# Machine-learning estimates for possibly hypothetical materials (not first-principles results)

According to ML-r²SCAN, Mn6CrPbN2 (P4/mmm) has a ħω_p of 3.01 eV. At the ML-r²SCAN level, tetragonal titanium molybdenum selenide Ti<sub>4</sub>MoSe<sub>4</sub> (#87) shows a ħω_p of 2.11 eV. According to ML-r²SCAN, orthorhombic intermetallic Y<sub>5</sub>BiPd<sub>6</sub> (#71) has a ħω_p of 3.67 eV. At the ML-r²SCAN level, monoclinic Ti<sub>9</sub>Be<sub>6</sub>Nb<sub>4</sub>Si<sub>17</sub>W<sub>9</sub> (#8) shows a ħω_p of 2.29 eV.